Surrogate-model predictions

theta-Al2O3, complex of silicon replacing an oxygen atom and a lithium interstitial by ML-predicted HSE06 (remark: shallow levels aren't counted) => ε(0/-1) referenced to the valence band edge 4.34 eV
diamond cubic Si, pair made of an interstitial vanadium atom and a substitutional P atom by ML-predicted HSE06 hybrid DFT => E$_{bind}$ (energy cost of separating the pair) for (P$_{\mathrm{Si}}$–vanadium$_{\mathrm{i}}$) (q = 0) from P$_{\mathrm{Si}}$ (q = +1) + vanadium$_{\mathrm{i}}$ (q = 0) + e⁻ 0.51 eV